1. MgZnAl2 in I-4m2: ML-r²SCAN interconnect figure of merit ρλ 7.0 ×10⁻¹⁶ Ω m²
2. SrIn$_{7}$Cu$_{2}$NiSn$_{2}$Au$_{4}$ in P1: ML-r²SCAN interconnect figure of merit ρλ 16.5 ×10⁻¹⁶ Ω m²
3. Ho$_{6}$Cu$_{2}$Al in Immm: ML-r²SCAN interconnect figure of merit ρλ 33.5 ×10⁻¹⁶ Ω m²
4. ScNCo$_{2}$ in Pnma: ML-r²SCAN interconnect figure of merit ρλ 32.7 ×10⁻¹⁶ Ω m²
5. Sn$_{5}$TeSe$_{5}$ in C2/m: ML-r2SCAN+rVV10 interconnect figure of merit ρλ 28.7 ×10⁻¹⁶ Ω m²
6. Pd$_{2}$Ag$_{2}$Bi in C2/m: ML-r²SCAN interconnect figure of merit ρλ 13.7 ×10⁻¹⁶ Ω m²
7. YCa$_{2}$SnN in P$\bar{3}$m1: ML-r²SCAN interconnect figure of merit ρλ 215 ×10⁻¹⁶ Ω m²
8. Ca$_{3}$Rh$_{4}$In$_{2}$ in C2/m: ML-r²SCAN interconnect figure of merit ρλ 20.6 ×10⁻¹⁶ Ω m²
9. Ba2ZnCu3As7 in Immm: ML-r²SCAN interconnect figure of merit ρλ 39.2 ×10⁻¹⁶ Ω m²
10. YIr$_{7}$ in I4/mmm: ML-r²SCAN interconnect figure of merit ρλ 9.2 ×10⁻¹⁶ Ω m²
11. Hf4FeSn3 in R-3m: ML-r²SCAN interconnect figure of merit ρλ 23.4 ×10⁻¹⁶ Ω m²
12. Ca$_{2}$La$_{6}$Tb$_{3}$Hf in P4/nmm: ML-r²SCAN interconnect figure of merit ρλ 27.0 ×10⁻¹⁶ Ω m²